| crystal | symmetry | system | method | ΔEf [eV] |
|---|---|---|---|---|
| Ti15SiO32 | I-4m2 | point defect V_O⁰, O-rich conditions | ML-r²SCAN | 4.01 |
| SrTi(VO4)2 | C2/c | neutral Ti vacancy, Ti-rich | ML-r²SCAN | 14.76 |
| MgZn3Se4 | P-43m | point defect V_Se⁰, Se-rich conditions | ML-HSE06 | 4.00 |
| YSc2Ag2 | P4/mbm | point defect V_Sc⁰, Sc-rich conditions | ML-r²SCAN | 1.85 |